Properties predicted by machine learning:

With ML-DFT-r2SCAN, we obtain for tetragonal Y-Ni-In-Ag compound Y<sub>2</sub>Ni<sub>3</sub>InAg<sub>4</sub> (P-4m2, tetragonal) a permittivity at 633 nm (ε1) of -7.2. With ML-DFT-r2SCAN, we obtain for SrFe5Ge2 (Immm) a permittivity at 633 nm (ε1) of -2.9. Calculations on Zr6TiMn2Ge6Pt12 (C222) with ML-DFT-r2SCAN yield a permittivity at 633 nm (ε1) of 11.7. With ML-DFT-r2SCAN, we obtain for tetragonal tantalum tin phosphide Ta<sub>5</sub>SnP<sub>2</sub> (I4/mcm, tetragonal) a permittivity at 633 nm (ε1) of 0.0. With ML-DFT-r2SCAN, we obtain for Hf2Zr9Sc4Ni14Au (Pmmm) a permittivity at 633 nm (ε1) of 1.2. With ML-DFT-r2SCAN, we obtain for cubic Co-Ta-In compound Co<sub>2</sub>TaIn (Fm-3m, cubic) a permittivity at 633 nm (ε1) of 22.5. Calculations on tetragonal BaSr<sub>3</sub>Y<sub>6</sub>Zn<sub>3</sub>Ag<sub>9</sub>Pd<sub>2</sub> (P4mm, tetragonal) with ML-DFT-r2SCAN yield a permittivity at 633 nm (ε1) of -5.5. With ML-DFT-r2SCAN, we obtain for BaSr3In2Cu6Ge8 (P-4m2) a permittivity at 633 nm (ε1) of 1.4. Calculations on cubic ruthenium arsenide Ru<sub>3</sub>As (Pm-3n, cubic) with ML-DFT-r2SCAN yield a permittivity at 633 nm (ε1) of -5.8. Calculations on triclinic Sc-Ag-In compound ScAgIn<sub>2</sub> (P-1, triclinic) with ML-DFT-r2SCAN yield a permittivity at 633 nm (ε1) of -3.7. Calculations on tetragonal TeCrCu<sub>2</sub> (P4/mmm, tetragonal) with ML-DFT-r2SCAN yield a permittivity at 633 nm (ε1) of 5.3. Calculations on tetragonal Mg-La-Sn compound MgLa<sub>4</sub>Sn<sub>6</sub> (I-42m, tetragonal) with ML-DFT-r2SCAN yield a permittivity at 633 nm (ε1) of 2.2. With ML-DFT-r2SCAN, we obtain for orthorhombic AsTaMo<sub>6</sub> (Amm2, orthorhombic) a permittivity at 633 nm (ε1) of 2.1. With ML-DFT-r2SCAN, we obtain for cubic Dy<sub>5</sub>In<sub>3</sub>Ir<sub>2</sub>Pt<sub>3</sub>Au<sub>2</sub> (F-43m, cubic) a permittivity at 633 nm (ε1) of -1.4. With ML-DFT-r2SCAN, we obtain for orthorhombic K<sub>4</sub>Gd<sub>12</sub>S<sub>6</sub>F<sub>5</sub> (Pmc2<sub>1</sub>, orthorhombic) a permittivity at 633 nm (ε1) of 0.7. Calculations on orthorhombic Y-Pd-Pt compound YPd<sub>2</sub>Pt (Cmcm, orthorhombic) with ML-DFT-r2SCAN yield a permittivity at 633 nm (ε1) of 7.0.